Estimates, from a fitted model

For each compound: ML-estimated Debye temperature [K]; ML-estimated Young modulus [GPa]; ML-estimated thermal conductivity [W/(cm K)]; ML-estimated formation enthalpy [eV/at.]
Zr0.25Er0.75Zn2 291 120 0.208 -0.43
Fe5In4Bi5 196 80 0.054 0.05
ErCd2Mo 245 112 0.261 -0.10
Rb4Ca3H10 304 36.8 0.0312 -0.44
NdPtP 263 133 0.094 -1.42
Mn17S18 298 58 0.065 -1.03
Mo5Si0.5P2.5 445 294 0.104 -0.50
Mo0.9W0.1Te2 198 69 0.136 -0.29